Rough figures, taken from calculations and perturbed at random

compound & symmetry & system & theory & remark & result \\
\hline
bixbyite In2O3 & - & C_O substitution paired with a H atom at an interstitial site & approximate HSE06 & the host may rearrange around C_O–H_i(+3) & association energy for C_O(+2) + H_i(+1) → C_O–H_i(+3) -0.06 eV \\
wurtzite GaN & - & In on Ga's site next to In on Ga's site & approximate HSE06 & - & binding energy (positive if they attract) (between neutral defects) -0.3 eV \\
HfSiO4 & I41/amd & nearest-neighbour configuration of interstitial H and N occupying one O site & approximate HSE06 & - & binding energy of the pair in charge state 0 1.99 eV \\
zinc-blende AlAs & F-43m & Si substituting for Al next to Te on the As site & approximate HSE06 & - & binding energy at E_F = the valence band's top -0.73 eV \\
zinc-blende InP & F-43m & nearest-neighbor pair of a vacant phosphorus site and beryllium on the indium site & approximate HSE06 & - & binding energy with the Fermi level at the valence band's top 1.65 eV \\
diamond & - & S_C-Si_C pair & approximate HSE06 & - & association energy for S_C(0) + Si_C(0) → S_C–Si_C(0) -0.01 eV \\
3C-SiC & - & nearest-neighbour pair of a single C vacancy and H at an interstitial site & approximate HSE06 & the atom fills the vacancy & energy gain upon v_C(+2) + H_i(+1) → v_C–H_i(+3) 0.73 eV \\
β-Ga2O3 & - & nearest-neighbor pair of substitutional zinc on the gallium sublattice and a calcium atom occupying a gallium site & approximate HSE06 & - & binding energy (positive if they attract) (Ca_Ga(-1) + Zn_Ga(0) → Ca_Ga–Zn_Ga(-1)) 0.04 eV \\